Surrogate-model predictions

surrogate hybrid DFT (HSE06) run on beta-SiC, H interstitial adjacent to substitutional Se on the Si site finished: binding energy (isolated defects minus complex) for (Se(Si)–H(i))⁺¹ formed from Se(Si)⁺² + H(i)⁻¹ = 1.4 eV
estimated hybrid DFT (HSE06) run on diamond cubic Si [Fd-3m], interstitial N next to interstitial Na (remark: shallow levels aren't counted) finished: donor ionization energy (+1/0) = 0.88 eV
ML-hybrid DFT (HSE06) run on beta-Ga2O3 [C2/m], substitutional Mo on the Ga site adjacent to substitutional C on the O site (remark: shallow levels aren't counted) finished: E_CBM - E(+6/+5) = 2.9 eV
ML-DFT (r2SCAN) run on HfO2 [P21/c], In migration by the vacancy mechanism, monoclinic, on Hf's site, paired with a vacancy of Hf, charge -5 finished: migration barrier = 2.34 eV
estimated hybrid DFT (HSE06) run on hexagonal BN, substitutional Sn on the B site adjacent to substitutional Si on the N site finished: binding energy (isolated defects minus complex) for (Si(N)–Sn(B))⁻² formed from Si(N)⁻¹ + Sn(B)⁻¹ = 0.46 eV
ML-hybrid DFT (HSE06) run on α-Al2O3, F interstitial adjacent to substitutional Sn on the Al site (remark: shallow levels aren't counted) finished: E(0/−2) - E_VBM = 6.14 eV
estimated hybrid DFT (HSE06) run on cubic Y2O3 [Ia-3], Mo on Y's site next to S on O's site (remark: shallow levels aren't counted) finished: E(+1/0) - E_VBM = 3.89 eV
ML-estimated hybrid DFT (HSE06) run on zincblende GaAs, Fe interstitial adjacent to substitutional K on the Ga site finished: binding energy (isolated defects minus complex) for (K(Ga)–Fe(i))⁰ formed from K(Ga)⁻¹ + Fe(i)⁺¹ = 0.76 eV
ML-predicted hybrid DFT (HSE06) run on monoclinic ZrO2 [P21/c], La on Zr's site next to Si on O's site finished: binding energy (isolated defects minus complex) for (La(Zr)–Si(O))⁺³ formed from La(Zr)⁻¹ + Si(O)⁺⁴ = 1.42 eV
ML-estimated hybrid DFT (HSE06) run on bixbyite In2O3 [Ia-3], In self-interstitial adjacent to a vacancy on the O sublattice (remark: shallow levels aren't counted) finished: E(+5/+3) - E_VBM = 1.44 eV
ML-predicted hybrid DFT (HSE06) run on α-quartz SiO2 [P3_221], O self-interstitial adjacent to a F interstitial (remark: shallow levels aren't counted) finished: acceptor ionization energy (0/−1) = 3.04 eV